Output of a DFT surrogate (not calculations):

Formula & Space group & Theory & E$_{vac}$ − E$_F$ [eV] \\
\hline
(10$\bar{1}$1) Ag$_3$Ge$_2$ surface & P6$_3$/mmc & ML-r2SCAN meta-GGA & 4.5 \\